Rough figures, taken from calculations and perturbed at random

## indium phosphide, diffusion of interstitial Hf, 2+ charge state
approximate HSE results
migration barrier (in all three dimensions): 1.32 eV

## zinc blende boron nitride, vacancy-mediated La diffusion on the B sublattice, 3- charge state
approximate r²SCAN results
migration barrier (in all three dimensions): 4.93 eV

## rhombohedral lithium tantalate, diffusion of interstitial La, 3+ charge state
approximate r²SCAN results
migration barrier (within the (0 0 1) plane): 4.88 eV

## rutile titanium dioxide, vacancy-mediated Y diffusion on the Ti sublattice, 5- charge state
approximate HSE results
remark: The guest and the vacancy have formal charges of one sign, so they may repel, and be kept together only by the definition
migration barrier (along [0 0 1]): 1.9 eV

## corundum alumina, diffusion of interstitial Au, 1- charge state
approximate r²SCAN results
remark: In r2SCAN a form with the displaced host atom further from the guest, or the host further rearranged, lies up to 0.1 eV below the lowest compact form
migration barrier (in all three dimensions): 1.16 eV

## BeO (P63mc), Cu migration by the interstitial mechanism, wurtzite, charge 0, unpaired electrons: 1
approximate r²SCAN results
migration barrier (within the (0 0 1) plane): 0.56 eV

## garnet YAG, diffusion of interstitial Sb, 1- charge state
approximate HSE results
remark: In r2SCAN a form with the displaced host atom further from the guest, or the host further rearranged, lies up to 0.4 eV below the lowest compact form; The lowest form's or the saddle's largest moves, in the smaller cell and then in HSE06, add up to over 0.8 Å, so HSE06's value is less sure
migration barrier (in all three dimensions): 1.3 eV

## magnesium oxide, diffusion of interstitial Cl, 1- charge state
approximate HSE results
migration barrier (in all three dimensions): 1.38 eV

## C (Fd-3m), Hf migration by the interstitial mechanism, diamond-cubic, charge +1, unpaired electrons: 1
approximate r²SCAN results
remark: In r2SCAN a form with the displaced host atom further from the guest, or the host further rearranged, lies up to 1.2 eV below the lowest compact form
migration barrier (in all three dimensions): 2.81 eV

## SrTiO3 (I4/mcm), S migration by the interstitial mechanism, tetragonal, charge 0
approximate HSE results
migration barrier (in all three dimensions): 0.71 eV

## α-quartz germanium dioxide, diffusion of interstitial N, 1- charge state
approximate r²SCAN results
migration barrier (in all three dimensions): 1.49 eV

## rhodium, diffusion of interstitial O
approximate r²SCAN results
migration barrier (in all three dimensions): 1.81 eV

## polar orthorhombic hafnium oxide, vacancy-mediated N diffusion on the O sublattice, 1- charge state
approximate r²SCAN results
remark: The program warned of excitonic_instability at the lowest form or on the highest hop, so an electronic state may not be the lowest; At the highest saddle the closed shell isn't the lowest electronic state; If the spin changes on the way, to 2 unpaired electrons, the barrier in HSE06 could be as low as 3.03 eV
migration barrier (along [0 0 1]): 2.61 eV

## La2O3 (P-3m1), Ag migration by the interstitial mechanism, hexagonal, charge +1
approximate r²SCAN results
migration barrier (within the (0 0 1) plane): 1.06 eV

## zinc telluride, diffusion of interstitial Be, 2+ charge state
approximate HSE results
migration barrier (in all three dimensions): 0.88 eV

## 3C-silicon carbide, diffusion of interstitial Pt, neutral charge state
approximate HSE results
migration barrier (in all three dimensions): 2.08 eV

## zinc oxide, diffusion of interstitial Fe, 3+ charge state, unpaired electrons: 5
approximate r²SCAN results
remark: In r2SCAN a form with the displaced host atom further from the guest, or the host further rearranged, lies up to 0.3 eV below the lowest compact form
migration barrier (within the (0 0 1) plane): 1.22 eV

## bulk 2H-tungsten diselenide, diffusion of interstitial Ca, 2+ charge state
approximate r²SCAN results
remark: r2SCAN's barrier changed by -0.26 eV from the smaller supercell to the larger, so it may not be converged in the cell's size
migration barrier (within the (0 0 1) plane): 0.89 eV

## ordered zinc blende In0.5Ga0.5As, diffusion of interstitial Mo, 2+ charge state, unpaired electrons: 2
approximate HSE results
remark: The search reached its limit of time before it had tried every likely hop, so a lower path is likelier than usual; If the spin changes on the way, to 4 unpaired electrons, the barrier in r2SCAN could be as low as 0.62 eV; If the spin changes on the way, to 4 unpaired electrons, the barrier in HSE06 could be as low as 0.62 eV
migration barrier (within the (0 0 1) plane): 0.67 eV

## AlN (P63mc), Br migration by the interstitial mechanism, wurtzite, charge +1
approximate r²SCAN results
remark: In r2SCAN another form that isn't compact lies up to 0.2 eV below the one that the barrier counts from
migration barrier (in all three dimensions): 1.75 eV

## zinc blende boron arsenide, diffusion of interstitial Ti, 1+ charge state, unpaired electrons: 3
approximate r²SCAN results
remark: If the spin changes on the way, to 1 unpaired electrons, the barrier in r2SCAN could be as low as 2.75 eV; If the spin changes on the way, to 1 unpaired electrons, the barrier in HSE06 could be as low as 2.76 eV
migration barrier (in all three dimensions): 3.16 eV

## YF3 (Pnma), Ag migration by the interstitial mechanism, orthorhombic, charge +1
approximate r²SCAN results
migration barrier (along [0 1 0]): 0.39 eV

## Ga2O3 (C2/m), Zn migration by the vacancy mechanism, β-phase, on Ga's site, paired with a vacancy of Ga, charge -4
approximate r²SCAN results
remark: The guest and the vacancy have formal charges of one sign, so they may repel, and be kept together only by the definition
migration barrier (along [0 0 1]): 1.91 eV

## rhombohedral lanthanum aluminate, diffusion of interstitial Pd, neutral charge state
approximate r²SCAN results
migration barrier (in all three dimensions): 1.16 eV

## cadmium telluride, diffusion of interstitial Ge, 2+ charge state
approximate r²SCAN results
migration barrier (in all three dimensions): 0.77 eV

## zinc blende ZnS, diffusion of interstitial Ag, 1+ charge state
approximate r²SCAN results
migration barrier (in all three dimensions): 0.21 eV

## β-silicon nitride, diffusion of interstitial Ta, 2+ charge state, unpaired electrons: 3
approximate r²SCAN results
migration barrier (along [0 0 1]): 2.03 eV

## In2O3 (Ia-3), Al migration by the interstitial mechanism, bixbyite, charge +3
approximate HSE results
migration barrier (in all three dimensions): 1.57 eV

## C54 titanium disilicide, diffusion of interstitial N
approximate r²SCAN results
migration barrier (along [0 1 1]): 1.51 eV

## bixbyite scandium oxide, diffusion of interstitial Zn, neutral charge state
approximate r²SCAN results
migration barrier (in all three dimensions): 0.66 eV